# Output of a DFT surrogate for known or invented materials (not first-principles results)

an ML model of a dielectric-dependent hybrid with spin–orbit coupling predicts that the β-Ga$_{2}$O$_{3}$–β-(Al$_{x}$In$_{1-x}$)$_{2}$O$_{3}$ (x = 0.75) heterointerface grown on β-Al$_{0.5}$In$_{0.25}$Ga$_{1.25}$O$_{3}$(001) (remark: this method failed a lab check) has a conduction band offset of β-Al$_{1.5}$In$_{0.5}$O$_{3}$ with respect to β-Ga$_{2}$O$_{3}$ of 0.8 eV.
ML-DFT (r2SCAN) predicts that the amorphous HfO$_{2}$–crystalline NbTaN$_{2}$ interface, with 2 O/nm² at the interface (remark: a learned potential made the glass; this method failed a lab check) has an effective gate work function φ$_{m}$,eff of 4.2 eV.
ML-r²SCAN+rVV10 gives rubidium strontium fluoride (Rb$_{2}$SrF$_{4}$) (space group No. 55) a shear modulus G of 15 GPa.
ML-r²SCAN+rVV10 predicts that the Sc$_{4}$SbTe$_{3}$ (10$\bar{1}$8) surface (space group No. 164) has a surface energy γ of 0.9 J m-2.
ML-DFT (r2SCAN) predicts that the (101) face of lanthanum indium oxide (La$_{4}$In$_{2}$O) (space group No. 139) has a surface energy γ of 0.8 J m-2.
ML-RPBE predicts that the TiAsSbO$_{6}$ (001) surface (space group No. 2) has a N adsorption energy (RPBE) of 2.9 eV.
ML-DFT-PBEsol predicts that manganese platinum boride (Mn$_{2}$Pt$_{6}$B) (space group No. 225) has a room-temperature resistivity of 21 μΩ·cm.
ML-DFT (r2SCAN) gives the (116) surface of FeIn2N3 (space group P-4m2) an electron work function of 4.7 eV.
ML-hybrid DFT (HSE06) gives BiMnSe3 (space group P21/m) a predicted band gap E$_{g}$ of 0.0 eV.
ML-DFT (r2SCAN) gives Zr$_{3}$Co$_{2}$Sb$_{2}$C (space group No. 10) (remark: without LO-TO splitting) an ω$_{max}$(Γ) of 687 cm^-1.
ML-r²SCAN+rVV10 with HSE06 band edges predicts that MnAs(10$\bar{1}$0) (P6$_{3}$/mmc)/LiTaO$_{3}$(11$\bar{2}$0) (R3c) (remark: this method failed a lab check) has an n-type Schottky barrier height of 1.0 eV.
ML-DFT (r2SCAN) gives Ti$_{7}$GeO$_{16}$ (space group No. 160) an average linear thermal expansivity at room temperature of 6 10⁻⁶/K.
ML-DFT (r2SCAN) predicts that Ba6PdAu (space group P-31c) has a formation energy from the elements of -0.4 eV/atom.
ML-DFT (r2SCAN) gives Cs$_{4}$Na$_{2}$Sr$_{3}$Ge$_{3}$Br$_{18}$ (space group No. 2) an ion-clamped dielectric constant of 3.4.
ML-r²SCAN+rVV10 with HSE06 band edges gives a film of Sr$_{2}$NBr(10$\bar{1}$4) (R$\bar{3}$m) on Ba$_{2}$SnO$_{4}$(001) (I4/mmm) a valence band offset of Sr$_{2}$NBr with respect to Ba$_{2}$SnO$_{4}$ of 2.0 eV.
ML-r²SCAN+rVV10 predicts that the (110) face of protactinium ruthenium carbide (PaRu$_{3}$C) (space group No. 221) has a surface energy γ of 2.7 J m-2.
ML-r²SCAN+rVV10 with HSE06 band edges gives monolayer SnSe2 on TaSe2 (remark: this method failed a lab check) an n-type Schottky barrier height of 0.5 eV.
ML-r²SCAN+rVV10 predicts that C$_{16}$H$_{15}$NOS (space group No. 9) has a predicted band gap E$_{g}$ of 3.0 eV.
ML-DFT (r2SCAN) gives amorphous (La$_{2}$O$_{3}$)$_{0.25}$(TiO$_{2}$)$_{0.375}$(PbO)$_{0.375}$ (remark: a learned potential made the glass) an ε(0) of 23.
ML-r²SCAN+rVV10 predicts that amorphous (La$_{2}$O$_{3}$)$_{0.481}$(ZnO)$_{0.519}$ (remark: a learned potential made the glass) has a mass density (ρ) of 6.1 g cm⁻³.
ML-DFT (r2SCAN) gives the TaNb$_{3}$V$_{8}$CuSn$_{3}$ (100) surface (space group No. 25) a surface energy γ of 2.1 J m-2.
ML-r²SCAN+rVV10 with HSE06 band edges gives CuZn(110) on an AlF$_{3}$(11$\bar{2}$0) (rhombohedral trifluoride type) substrate an n-type Schottky barrier height of 1.7 eV.
ML-r²SCAN with HSE06 band edges gives interstitial H in Ag$_{2}$GeS$_{3}$ (space group No. 36) (in the growth limit that most favours this defect) (remark: further charges may be stable) a ΔH$_{f}$ (E$_{F}$ = E$_{VBM}$ + E$_{g}$/2) of 1.0 eV.
ML-r²SCAN+rVV10 predicts that Al$_{3}$Sc(111) on a NbB(010) (CrB type) substrate (remark: this method failed a lab check) has a separation work of 3.7 J m-2.
ML-r²SCAN with HSE06's shift gives amorphous Ge$_{23}$P$_{23}$Se$_{28}$S$_{26}$ (remark: a learned potential made the glass; this method failed a lab check) a predicted Tauc gap of 1.7 eV.
ML-DFT (r2SCAN) predicts that an amorphous SiO$_{2}$/HfO$_{2}$ stack with an oxide layer whose cations are 75% ytterbium and 25% magnesium (remark: a learned potential made the glass; this method failed a lab check; the HfO2 is largely crystalline) has a V$_{t}$ shift of -0.29 V.
ML-r²SCAN+rVV10 predicts that amorphous Ge$_{22}$Te$_{16}$Se$_{62}$ (remark: a learned potential made the glass) has a Young's modulus of elasticity of 15 GPa.
ML-hybrid DFT (HSE06) predicts that silver zinc scandium fluoride (Ag$_{2}$ZnScF$_{7}$) (space group No. 44) has an ion-clamped dielectric constant of 2.4.
ML-r²SCAN+rVV10 with HSE06 band edges predicts that monolayer WS2 on Rh(110) (remark: this method failed a lab check) has an n-type Schottky barrier height of 0.9 eV.
ML-DFT (r2SCAN) predicts that amorphous Hf48Y23Ge21Zr8 oxide (remark: a learned potential made the glass) has an ε(0) of 17.
ML-r²SCAN and HSE06 gives SnOS (space group No. 87) a low-frequency dielectric constant of 9.
ML-r²SCAN+U gives nickel indium ruthenium oxide (Ni$_{2}$InRuO$_{6}$) (space group No. 146) a formation energy from the elements of -1.4 eV/atom.